Task: estimate the ML-r²SCAN+rVV10 shifted to the HSE06 gap result for Ag2MnSiSe4 in I-42m.
Answer: long-wavelength Δn 0.068

Q: What does ML-r²SCAN+rVV10 shifted to the HSE06 gap give for C$_{10}$H$_{6}$Br$_{2}$As$_{2}$O$_{2}$ in P2$_{1}$/c?
A: The long-wavelength Δn is 0.27.